Estimated by a model fitted to DFT

Compound  Method  Remark  Work of separation [J/m²]
Al(111) on Hf-ended SrHfO3(101) (orthorhombic perovskite structure)  ML-predicted r2SCAN+rVV10  this method failed a lab check: a work of adhesion's change between two substrates  1.31